U2Sb3P (P4/mbm, tetragonal) | ML-DFT-r2SCAN | plasma frequency 2.7 eV
CdS0.25Te0.75/CdTe heterojunction (substrate: Cd0.5Mg0.5Te(110)) | ML-HSE06 + SOC (remark: this method failed a lab check) | electron barrier from the first layer into the second 0.4 eV
RbSO4F (P-1, triclinic), (0 1 0) slab | ML-DFT-r2SCAN | ionization potential 7.4 eV
Hf3Si2–Ge(001) interface | ML-DFT-r2SCAN | interface energy 0.8 J/m²